Approximate values from a learned model for known or invented materials

Ba5LaYbGa2N5 (P-3m1, No. 164) by ML-HSE => estimated band gap 0.00 eV
TaNiS5 (Cmcm) by ML-r2SCAN+rVV10 => intraband plasma frequency 2.80 eV
AgOsCl6 (P4_2/m, No. 84) by ML-DD-r2SCANH with spin-orbit coupling => estimated band gap 1.98 eV
KNi2S3 (P2/m, No. 10) by ML-HSE => estimated band gap 1.56 eV
β-Al1.25In0.5Ga0.25O3/β-Al0.75In0.5Ga0.75O3 on β-In0.25Ga1.75O3(001) by an ML model of a dielectric-dependent hybrid + SOC (remark: this method failed a lab check) => CBM of β-Al0.75In0.5Ga0.75O3 relative to β-Al1.25In0.5Ga0.25O3 -0.36 eV
SiZrP2 (P6_3/mmc, No. 194) by ML-r²SCAN => estimated band gap 0.00 eV
β-Al0.75In0.5Ga0.75O3/β-In0.25Al0.75GaO3 interface grown on β-Al1.5In0.5O3(001) by an ML model of a dielectric-dependent hybrid + SOC (remark: this method failed a lab check) => VBM of β-Al0.75In0.5Ga0.75O3 relative to β-Al0.75In0.25GaO3 0.13 eV
Ta7Ir2Cu2 (P-1) by ML-r²SCAN => heat of formation -0.26 eV/atom